rhombohedral NiSc2GeO6 [R3] by ML-r2SCAN+U → hole effective mass m_h* 9 mₑ
amorphous Ge42Se12Te46 by ML-r2SCAN+D3 (remark: a learned potential made the glass) → form. energy 0.0 eV/atom